Estimates, from a fitted model

For each compound: ML-estimated band gap [eV]; ML-estimated room-temperature thermal conductivity [W m⁻¹ K⁻¹]; ML-estimated compression modulus [GPa]
Cu₂.₀₇Cd₀.₄₂₄Zn₀.₆₃₆Ge₀.₈₆Si₀.₁Se₄, 1.40 1.73 67
CuC₀.₉₅₂Cl₀.₉Ni₀.₉₅₂Br₀.₁, 1.75 6.9 57
NaEuGeS4, 1.85 1.46 33.7
Rb₅Ga₃S₇, 3.57 1.14 24.6
Lu(LaS₂)₃, 2.11 1.35 76
Cd₀.₉₅Co₀.₀₅O, 2.44 5.2 146
Ba₂SnS₅, 2.45 1.21 36.1
HgSc₀.₁Cr₁.₉S₄, 1.33 2.25 93